Approximate values from a learned model for materials that may not exist (not first-principles results).

We ran ML-r2SCAN meta-GGA on VW14Mo (Cmmm) and found that its plasma frequency is 6.7 eV.

We ran ML-r2SCAN meta-GGA on Ta6CoAl2 (P-62m) and found that its plasma frequency is 3.7 eV.

When O2Ni3AuSn4 (P-4m2) is calculated with ML-r2SCAN meta-GGA, the plasma frequency is 4.1 eV.

When Y6RuSe4 (Cmcm) is calculated with ML-r2SCAN meta-GGA, the plasma frequency is 2.1 eV.

When Ni4PtSi (C2/m) is calculated with ML-r2SCAN meta-GGA, the plasma frequency is 4.6 eV.

We ran ML-r2SCAN meta-GGA on NiHf6Pt4 (Cmcm) and found that its plasma frequency is 2.8 eV.

We ran ML-r2SCAN meta-GGA on SmHf4S8 (R-3m) and found that its plasma frequency is 3.6 eV.

When ScLa3Ir (Cmc21) is calculated with ML-r²SCAN+rVV10, the plasma frequency is 2.0 eV.

We ran ML-r²SCAN+rVV10 on Sm4Cu5P7 (F-43m) and found that its plasma frequency is 2.2 eV.

When MnAsSe3 (P21/m) is calculated with ML-r²SCAN+rVV10, the plasma frequency is 1.5 eV.

When VMoP2 (P-3m1) is calculated with ML-r2SCAN meta-GGA, the plasma frequency is 3.8 eV.

We ran ML-r2SCAN meta-GGA on Ba5SiGeSb (Ima2) and found that its plasma frequency is 1.0 eV.

When Pd3Zn2Al (Cmmm) is calculated with ML-r2SCAN meta-GGA, the plasma frequency is 7.3 eV.

We ran ML-r²SCAN+rVV10 on FePt3Se8 (R-3m) and found that its plasma frequency is 1.7 eV.

We ran ML-r2SCAN meta-GGA on LaIr2SnGe (Aem2) and found that its plasma frequency is 3.6 eV.

We ran ML-r2SCAN meta-GGA on RhNi2Cu (P4/mmm) and found that its plasma frequency is 6.1 eV.

We ran ML-r2SCAN meta-GGA on Ba4Au3S (Pm) and found that its plasma frequency is 2.0 eV.

We ran ML-r²SCAN+rVV10 on Y7In3N2 (Cmmm) and found that its plasma frequency is 2.2 eV.

When Ce3Sm20Ho3Te38S12 (I-4m2) is calculated with ML-r²SCAN+rVV10, the plasma frequency is 2.9 eV.

We ran ML-r2SCAN meta-GGA on Zr3Sc (P63/mmc) and found that its plasma frequency is 3.2 eV.

We ran ML-r2SCAN meta-GGA on Cu4Au2Bi3 (C2/m) and found that its plasma frequency is 5.1 eV.

We ran ML-r2SCAN meta-GGA on Zr6VAs2 (P-62m) and found that its plasma frequency is 2.0 eV.

When Sc2MgAu2In2Al (P-4m2) is calculated with ML-r2SCAN meta-GGA, the plasma frequency is 4.5 eV.

When Ti2Pt8Si (Immm) is calculated with ML-r2SCAN meta-GGA, the plasma frequency is 2.9 eV.

We ran ML-r2SCAN meta-GGA on CrRuFeAl (R3m) and found that its plasma frequency is 2.4 eV.

When HfCu9In2 (R-3m) is calculated with ML-r2SCAN meta-GGA, the plasma frequency is 4.3 eV.

When Ca3Pd4Sn13 (Pm-3n) is calculated with ML-r2SCAN meta-GGA, the plasma frequency is 3.2 eV.

When ScRu2B3 (Cmcm) is calculated with ML-r2SCAN meta-GGA, the plasma frequency is 2.9 eV.

When MgSc5Ga20Sn2 (P-421m) is calculated with ML-r2SCAN meta-GGA, the plasma frequency is 4.7 eV.

We ran ML-r2SCAN meta-GGA on Ta3Ti2Al3Cr4Pt6 (P-6m2) and found that its plasma frequency is 2.0 eV.

When Y6Sc9Cu10Au5 (P-1) is calculated with ML-r2SCAN meta-GGA, the plasma frequency is 2.0 eV.

When NiAuAs2 (P-3m1) is calculated with ML-r²SCAN, from the Fermi surface, the average plasma frequency is 6.0 eV.